Approximate values: calculated results with some random noise added.

The short answer is that the approximate HSE06 binding energy for neutral defects (energy cost of separating the pair) for the N$_\text{Si}$–Bi$_\text{Si}$ pair in Si is 1.98 eV.
With exchange and correlation described by approximate HSE06, the binding energy for neutral defects (energy cost of separating the pair) for the H$_\text{i}$–Hf$_\text{In}$ pair in bixbyite In$_{2}$O$_{3}$ is about -0.7 eV.
[approximate HSE06] The binding energy for neutral defects (energy cost of separating the pair) for Be on Si's site next to P on C's site in 4H-SiC (P63mc) is 4.42 eV.
Property: binding energy for neutral defects (energy cost of separating the pair); system: the H$_\text{i}$–Zr$_\text{Si}$ pair in alpha-quartz SiO$_{2}$; approximate HSE06 value: 0.09 eV.
When the Sc$_\text{Hf}$–Sc$_\text{Hf}$ pair in polar orthorhombic HfO$_{2}$ (Pca2$_{1}$) is treated with approximate HSE06, the binding energy for neutral defects (energy cost of separating the pair) is 0.96 eV.
The binding energy for neutral defects (energy cost of separating the pair) for the Si$_\text{Hf}$–P$_\text{Si}$ pair in hafnon (HfSiO$_{4}$), according to approximate HSE06, is 2.5 eV.
